ML estimates for materials that may not exist

Within ML-HSE06 + spin-orbit coupling, Al0.5625Ga0.4375As0.3125Sb0.6875/In0.25Ga0.75Sb on InAs(001) (remark: this method failed a lab check) is found to have a CBO (In0.25Ga0.75Sb − Al0.5625Ga0.4375As0.3125Sb0.6875) of -0.3 eV.
Within ML-HSE06 + spin-orbit coupling, the interface of SiGe (Ge fraction 0.03125) with SiGe (Ge fraction 0.75) on a (110) GaAs substrate (remark: this method failed a lab check) is found to have a CBO (Si0.25Ge0.75 − Si0.96875Ge0.03125) of 0.4 eV.
the interface of AlGaSb (Al fraction 0.8125) with ZnMgTe (Zn fraction 0.5) on a (001) GaSb substrate was studied in ML-HSE06 + spin-orbit coupling (remark: this method failed a lab check), where its CBO (Zn0.5Mg0.5Te − Al0.8125Ga0.1875Sb) equals 0.1 eV.
Within ML-HSE06 + spin-orbit coupling, the interface of CdMgSe (Cd fraction 0.5) with In0.625Al0.375As0.875P0.125 on a (110) GaSb substrate (remark: this method failed a lab check) is found to have a CBO (In0.625Al0.375As0.875P0.125 − Cd0.5Mg0.5Se) of -0.3 eV.
the interface of InAs with In0.8125Al0.0625Ga0.125As on a (001) Zn0.8125Mg0.1875Te substrate was studied in ML-HSE06 + spin-orbit coupling (remark: this method failed a lab check), where its CBO (In0.8125Al0.0625Ga0.125As − InAs) equals 0.1 eV.
Hg0.625Cd0.375S0.3125Se0.6875/In0.9375Ga0.0625As0.8125P0.1875 on GaSb(001) was studied in ML-HSE06 + spin-orbit coupling (remark: this method failed a lab check), where its CBO (In0.9375Ga0.0625As0.8125P0.1875 − Hg0.625Cd0.375S0.3125Se0.6875) equals 0.3 eV.
the interface of GeSn (Sn fraction 0.125) with ZnCdSe (Zn fraction 0.9375) on a (001) Si0.5Ge0.5 substrate was studied in ML-HSE06 + spin-orbit coupling (remark: this method failed a lab check), where its CBO (Zn0.9375Cd0.0625Se − Ge0.875Sn0.125) equals 0.1 eV.
the interface of Al0.125Ga0.875As0.9375P0.0625 with Al0.625Ga0.375As0.9375P0.0625 on a (001) In0.4375Ga0.5625P substrate was studied in ML-HSE06 + spin-orbit coupling (remark: this method failed a lab check), where its CBO (Al0.625Ga0.375As0.9375P0.0625 − Al0.125Ga0.875As0.9375P0.0625) equals 0.1 eV.
the interface of Zn0.625Mg0.375S0.9375Te0.0625 with AlAsP (P fraction 0.1875) on a (001) InAs substrate was studied in ML-HSE06 + spin-orbit coupling (remark: this method failed a lab check), where its CBO (AlAs0.8125P0.1875 − Zn0.625Mg0.375S0.9375Te0.0625) equals -0.1 eV.
the interface of In0.25Ga0.75As0.25Sb0.75 with AlGaP (Al fraction 0.625) on a (110) InP substrate was studied in ML-HSE06 + spin-orbit coupling (remark: this method failed a lab check), where its CBO (Al0.625Ga0.375P − In0.25Ga0.75As0.25Sb0.75) equals -0.1 eV.
Within ML-HSE06 + spin-orbit coupling, the interface of InAs with In0.1875Al0.8125As0.125Sb0.875 on a (001) InAs substrate (remark: this method failed a lab check) is found to have a CBO (In0.1875Al0.8125As0.125Sb0.875 − InAs) of 1.4 eV.
Mg0.3125Zn0.6875O/AlN on In0.3125Al0.25Ga0.4375N(10−10) was studied in ML-HSE06 + spin-orbit coupling (remark: this method failed a lab check), where its CBO (AlN − Mg0.3125Zn0.6875O) equals 1.1 eV.
Within ML-HSE06 + spin-orbit coupling, the interface of ZnSe with GaAsSb (Sb fraction 0.625) on a (001) GaSb substrate (remark: this method failed a lab check) is found to have a CBO (GaAs0.375Sb0.625 − ZnSe) of -0.1 eV.
Within ML-HSE06 + spin-orbit coupling, the interface of GaAsP (P fraction 0.75) with SiGe (Ge fraction 0.90625) on a (001) AlAs0.5625P0.4375 substrate (remark: this method failed a lab check) is found to have a CBO (Si0.09375Ge0.90625 − GaAs0.25P0.75) of -0.1 eV.
Within ML-HSE06 + spin-orbit coupling, the interface of AlAs with In0.125Ga0.875As0.6875Sb0.3125 on a (001) GaAs substrate (remark: this method failed a lab check) is found to have a CBO (In0.125Ga0.875As0.6875Sb0.3125 − AlAs) of -0.1 eV.
the interface of ZnCdSe (Zn fraction 0.875) with GaAsP (P fraction 0.0625) on a (001) GaAs substrate was studied in ML-HSE06 + spin-orbit coupling (remark: this method failed a lab check), where its CBO (GaAs0.9375P0.0625 − Zn0.875Cd0.125Se) equals 0.0 eV.
the interface of InP with Cd0.875Mg0.125S0.6875Se0.3125 on a (001) InP substrate was studied in ML-HSE06 + spin-orbit coupling (remark: this method failed a lab check), where its CBO (Cd0.875Mg0.125S0.6875Se0.3125 − InP) equals -0.1 eV.
Within ML-HSE06 + spin-orbit coupling, the interface of AlGaAs (Al fraction 0.6875) with CdSSe (Se fraction 0.5625) on a (001) GaAs substrate (remark: this method failed a lab check) is found to have a CBO (CdS0.4375Se0.5625 − Al0.6875Ga0.3125As) of -1.0 eV.
Within ML-HSE06 + spin-orbit coupling, the interface of GaAsSb (Sb fraction 0.75) with InPSb (Sb fraction 0.5) on a (001) In0.75Al0.25As substrate (remark: this method failed a lab check) is found to have a CBO (InP0.5Sb0.5 − GaAs0.25Sb0.75) of -0.2 eV.
Within ML-HSE06 + spin-orbit coupling, the interface of InAsP (P fraction 0.625) with AlGaSb (Al fraction 0.125) on a (001) GaSb substrate (remark: this method failed a lab check) is found to have a CBO (Al0.125Ga0.875Sb − InAs0.375P0.625) of 0.7 eV.
Within ML-HSE06 + spin-orbit coupling, the interface of AlGaAs (Al fraction 0.1875) with AlAsP (P fraction 0.125) on a (001) GaAs substrate (remark: this method failed a lab check) is found to have a CBO (AlAs0.875P0.125 − Al0.1875Ga0.8125As) of -0.1 eV.
Within ML-HSE06 + spin-orbit coupling, GaAs0.0625P0.375Sb0.5625/Hg0.375Zn0.625S0.25Se0.75 on InP(001) (remark: this method failed a lab check) is found to have a CBO (Hg0.375Zn0.625S0.25Se0.75 − GaAs0.0625P0.375Sb0.5625) of -0.7 eV.
the interface of Sn with Si0.71875Ge0.21875Sn0.0625 on a (001) Si0.75Ge0.25 substrate was studied in ML-HSE06 + spin-orbit coupling (remark: this method failed a lab check), where its CBO (Si0.71875Ge0.21875Sn0.0625 − Sn) equals -0.2 eV.
Within ML-HSE06 + spin-orbit coupling, the interface of Al0.375Ga0.625As0.6875P0.3125 with InGaP (In fraction 0.5) on a (001) InP substrate (remark: this method failed a lab check) is found to have a CBO (In0.5Ga0.5P − Al0.375Ga0.625As0.6875P0.3125) of -0.1 eV.